# Surrogate-model predictions (not first-principles results)

When amorphous Sn86La14 oxide is calculated with ML-DFT (r2SCAN) (remark: a learned potential made the glass), the static dielectric constant is 15.7.
When a-Zr-Ta-Al-O (cation ratio Zr:Ta:Al = 72:19:9) is calculated with ML-DFT (r2SCAN) (remark: a learned potential made the glass), the static dielectric constant is 21.8.
When a-B-Mg-O (cation ratio B:Mg = 85:15) is calculated with ML-DFT (r2SCAN) (remark: a learned potential made the glass), the static dielectric constant is 4.46.
When amorphous Ni90Te10 oxide is calculated with ML-DFT (r2SCAN) (remark: a learned potential made the glass), the static dielectric constant is 13.0.
When a-Te-Nb-Se-Hf (21 at.% Nb, 16 at.% Se and 9 at.% Hf, balance Te) is calculated with ML-DFT (r2SCAN) (remark: a learned potential made the glass), the static dielectric constant is 20.7.
We ran ML-DFT (r2SCAN) on a-Te-Sb-As (34 at.% Sb and 7 at.% As, balance Te) (remark: a learned potential made the glass) and found that its static dielectric constant is 41.8.
When a-W-Li-P-Mg-O (cation ratio W:Li:P:Mg = 62:15:13:10) is calculated with ML-DFT (r2SCAN) (remark: a learned potential made the glass), the static dielectric constant is 8.9.
When a-Al₂₆.₅Sc₁₈.₄O₃₀.₉N₂₄.₃ is calculated with ML-DFT (r2SCAN) (remark: a learned potential made the glass), the static dielectric constant is 14.7.
We ran ML-DFT (r2SCAN) on a-Si₂₉.₇Al₆.₂B₂.₇O₃₈.₇N₂₂.₇ (remark: a learned potential made the glass) and found that its static dielectric constant is 5.95.
When a-(B₀.₈Y₀.₂)₂O₃ is calculated with ML-DFT (r2SCAN) (remark: a learned potential made the glass), the static dielectric constant is 6.78.
We ran ML-DFT (r2SCAN) on a-Zn-Zr-W-Sn-O (cation ratio Zn:Zr:W:Sn = 50:24:14:12) (remark: a learned potential made the glass) and found that its static dielectric constant is 16.9.
We ran ML-DFT (r2SCAN) on amorphous Ge12As4Te55Sb29 (remark: a learned potential made the glass) and found that its static dielectric constant is 40.0.
We ran ML-DFT (r2SCAN) on a-Ta-H-Si (25 at.% H and 19 at.% Si, balance Ta, 2.339 g/cm3) (remark: a learned potential made the glass) and found that its static dielectric constant is 17.2.
We ran ML-DFT (r2SCAN) on amorphous Ti50Nb26W24 oxide (remark: a learned potential made the glass) and found that its static dielectric constant is 21.7.
When amorphous Y63K19Si14Sr4 oxide is calculated with ML-DFT (r2SCAN) (remark: a learned potential made the glass), the static dielectric constant is 14.2.
When a-Ge-As (8 at.% As, balance Ge) is calculated with ML-DFT (r2SCAN) (remark: a learned potential made the glass), the static dielectric constant is 22.9.
We ran ML-DFT (r2SCAN) on amorphous P68Ga32 oxide (remark: a learned potential made the glass) and found that its static dielectric constant is 5.43.
When a-Si-B-Zr-La-O (cation ratio Si:B:Zr:La = 72:16:8:4) is calculated with ML-DFT (r2SCAN) (remark: a learned potential made the glass), the static dielectric constant is 4.94.
We ran ML-DFT (r2SCAN) on a-Si-Na-B-O (cation ratio Si:Na:B = 76:14:10) (remark: a learned potential made the glass) and found that its static dielectric constant is 4.49.
When a-Si₃₆.₃Zr₂.₃O₂₉.₄N₃₁.₉ is calculated with ML-DFT (r2SCAN) (remark: a learned potential made the glass), the static dielectric constant is 7.06.
We ran ML-DFT (r2SCAN) on a-Zr-Ta-Ba-O (cation ratio Zr:Ta:Ba = 57:33:10) (remark: a learned potential made the glass) and found that its static dielectric constant is 20.6.
When a-Ta-Y-La-O (cation ratio Ta:Y:La = 62:26:12) is calculated with ML-DFT (r2SCAN) (remark: a learned potential made the glass), the static dielectric constant is 19.5.
We ran ML-DFT (r2SCAN) on a-Si-Al-B-Ga-O (cation ratio Si:Al:B:Ga = 36:35:18:11) (remark: a learned potential made the glass) and found that its static dielectric constant is 5.55.
When a-Ti₂₁.₆Zr₁₅.₇O₃₈.₉N₂₃.₈ is calculated with ML-DFT (r2SCAN) (remark: a learned potential made the glass), the static dielectric constant is 32.4.
We ran ML-DFT (r2SCAN) on a-Zn-Ge-W-O (cation ratio Zn:Ge:W = 47:33:20) (remark: a learned potential made the glass) and found that its static dielectric constant is 10.5.
When amorphous Ca76La24 oxide is calculated with ML-DFT (r2SCAN) (remark: a learned potential made the glass), the static dielectric constant is 16.8.
We ran ML-DFT (r2SCAN) on a-Hf₃₀.₁Ta₃.₇O₅₉.₆N₆.₆ (remark: a learned potential made the glass) and found that its static dielectric constant is 20.7.
We ran ML-DFT (r2SCAN) on a-Sn-Si-Mg-O (cation ratio Sn:Si:Mg = 59:34:7) (remark: a learned potential made the glass) and found that its static dielectric constant is 10.2.
When a-Ti₃₂.₇B₄.₉O₄₁.₈N₂₀.₆ is calculated with ML-DFT (r2SCAN) (remark: a learned potential made the glass), the static dielectric constant is 30.8.
When a-Ti₁₈.₁W₁₆.₇O₂₃.₅N₄₁.₈ is calculated with ML-DFT (r2SCAN) (remark: a learned potential made the glass), the static dielectric constant is 27.4.
When amorphous Si44Sb33Ga23 is calculated with ML-DFT (r2SCAN) (remark: a learned potential made the glass), the static dielectric constant is 19.8.
We ran ML-DFT (r2SCAN) on amorphous Hf58Na42 oxide (remark: a learned potential made the glass) and found that its static dielectric constant is 14.2.